Approximate values from a learned model for possibly hypothetical materials (not first-principles results).

cubic Ti3AlN(110) on a cubic BAs(110) substrate; ML-r²SCAN+rVV10 (remark: this method failed a lab check); ideal work of separation: 3.53 J/m^2
orthorhombic Pd2B(110) on a rhombohedral Al2O3(01-12) substrate, fit 2; ML-r²SCAN+rVV10 (remark: this method failed a lab check); ideal work of separation: 1.13 J/m^2
P2/c InNbO4(110) on Pnma Ca3AsN(100); ML-r²SCAN+rVV10 (remark: this method failed a lab check); ideal work of separation: 1.79 J/m^2
orthorhombic NiGe(001) on a trigonal SnS2(0001) substrate; ML-r²SCAN+rVV10 (remark: this method failed a lab check); ideal work of separation: 0.88 J/m^2
Fm-3m Au(100) on Fm-3m BaTe(100); ML-r²SCAN+rVV10 (remark: this method failed a lab check); ideal work of separation: 1.06 J/m^2
hexagonal Sm(0001) on a trigonal CaCd2P2(0001) substrate; ML-r²SCAN+rVV10 (remark: this method failed a lab check); ideal work of separation: 2.02 J/m^2
cubic YbPd(110) on a monoclinic SrAl4O7(110) substrate; ML-r²SCAN+rVV10 (remark: this method failed a lab check); ideal work of separation: 2.06 J/m^2
P2/c ScNbO4(110) on P63/m Ba4Ta2O9(0001); ML-r²SCAN+rVV10 (remark: this method failed a lab check); ideal work of separation: 0.89 J/m^2
orthorhombic Cr3C2(100) on a cubic Na(110) substrate; ML-r²SCAN+rVV10 (remark: this method failed a lab check); ideal work of separation: 1.38 J/m^2
P3121 GeO2(10-11) on I41/amd YSi2(001); ML-r²SCAN+rVV10 (remark: this method failed a lab check); ideal work of separation: 1.85 J/m^2
cubic CoAl(110) on a cubic ZnS(111)A substrate; ML-r²SCAN+rVV10 (remark: this method failed a lab check); ideal work of separation: 1.42 J/m^2
R-3m Ba3As2O8(01-12) on Cmcm AgCuS(110), fit 2; ML-r²SCAN+rVV10 (remark: this method failed a lab check); ideal work of separation: 0.75 J/m^2
monoclinic MoTe2(001) on a RuC(100) (Fm-3m) substrate; ML-r²SCAN+rVV10 (remark: this method failed a lab check); ideal work of separation: 1.03 J/m^2
rhombohedral BaTiO3(11-20) on a tetragonal AgGaTe2(103) substrate, fit 3; ML-r²SCAN+rVV10 (remark: this method failed a lab check); ideal work of separation: 0.68 J/m^2
tetragonal Mo2N(001) on a cubic ZrC(100) substrate; ML-r²SCAN+rVV10 (remark: this method failed a lab check); ideal work of separation: 3.34 J/m^2
orthorhombic MoP2(010) on a rhombohedral Bi2Te3(0001) substrate; ML-r²SCAN+rVV10 (remark: this method failed a lab check); ideal work of separation: 0.31 J/m^2
rhombohedral CaCN2(01-12) on a rhombohedral CaGa2As2(10-14) substrate; ML-r²SCAN+rVV10 (remark: this method failed a lab check); ideal work of separation: 0.60 J/m^2
tetragonal InGaAs2(100) [zincblende (110)] on an orthorhombic GeS(100) substrate; ML-r²SCAN+rVV10 (remark: this method failed a lab check); ideal work of separation: 0.33 J/m^2
Im-3m K(110) on F-43m BP(111)A, fit 3; ML-r²SCAN+rVV10 (remark: this method failed a lab check); ideal work of separation: 1.20 J/m^2
hexagonal Os(10-10) on a NdOF(001) (P4/nmm) substrate; ML-r²SCAN+rVV10 (remark: this method failed a lab check); ideal work of separation: 1.24 J/m^2
cubic Pd13Te3(110) on a hexagonal WB2(0001) substrate; ML-r²SCAN+rVV10 (remark: this method failed a lab check); ideal work of separation: 4.31 J/m^2
cubic CaF2(110) on a tetragonal MgH2(100) substrate; ML-r²SCAN+rVV10 (remark: this method failed a lab check); ideal work of separation: 0.66 J/m^2
I4/mcm Ir3Si(110) on Fm-3m TiN(100); ML-r²SCAN+rVV10 (remark: this method failed a lab check); ideal work of separation: 3.31 J/m^2
trigonal Te(10-10) on a cubic Bi2Sn2O7(110) substrate; ML-r²SCAN+rVV10 (remark: this method failed a lab check); ideal work of separation: 0.28 J/m^2
tetragonal HgCdTe2(100) [zincblende (110)] on a cubic PbSe(110) substrate; ML-r²SCAN+rVV10 (remark: this method failed a lab check); ideal work of separation: 0.58 J/m^2
hexagonal AuSn(10-11) on an orthorhombic Ag3PSe4(110) substrate; ML-r²SCAN+rVV10 (remark: this method failed a lab check); ideal work of separation: 0.80 J/m^2
tetragonal Ti5Te4(110) on a cubic Si(111) substrate, fit 4; ML-r²SCAN+rVV10 (remark: this method failed a lab check); ideal work of separation: 1.36 J/m^2
tetragonal ThOS(001) on a cubic RuSe2(100) substrate; ML-r²SCAN+rVV10 (remark: this method failed a lab check); ideal work of separation: 1.03 J/m^2
orthorhombic RuP2(001) on a cubic PbSe(100) substrate; ML-r²SCAN+rVV10 (remark: this method failed a lab check); ideal work of separation: 1.25 J/m^2
cubic LiBr(100) on a cubic Si(110) substrate, fit 3; ML-r²SCAN+rVV10 (remark: this method failed a lab check); ideal work of separation: 0.33 J/m^2
Fm-3m Ar(100) on F-43m AgI(111)B; ML-r²SCAN+rVV10 (remark: this method failed a lab check); ideal work of separation: 0.12 J/m^2
cubic ScAl3(110) on a cubic SrO(100) substrate; ML-r²SCAN+rVV10 (remark: this method failed a lab check); ideal work of separation: 1.17 J/m^2